Values estimated by a neural network

We ran ML-r2SCAN meta-GGA on Cs3Ga2(VO4)3 (space group Cmc21) and found that its elastic stiffness C13 is 21 GPa. When intermetallic Hf2NbZnAu (space group R-3) is calculated with ML-r2SCAN meta-GGA, the modulus of hydrostatic compression is 141 GPa. When Ni6Ga7B16 (space group I-43d) is calculated with ML-r2SCAN meta-GGA, the transverse speed of sound is 3.84 km s⁻¹. When Zr11O12S10 (space group I4/mmm) is calculated with ML-HSE06 hybrid DFT, the estimated min. direct gap is 1.79 eV. We ran ML-r2SCAN meta-GGA on CaSb2O6 (space group P-31m) (300 K) and found that its lattice thermal conductivity including grain-boundary scattering (100 nm grains) is 8.4 W/(m K). We ran ML-r2SCAN+rVV10 on mercury lead sulfide (HgPb3S4) (space group I4/mmm) and found that its m*_DOS (electrons) is 0.38 m_e. When La2GeBrCl (space group P3m1) is calculated with ML-r2SCAN+rVV10, the density ρ is 4.99 g/cm3. When CaCu4As3 (space group P4/mmm) is calculated with ML-r2SCAN meta-GGA, the density of states at the Fermi level is 0.261 per eV per atom.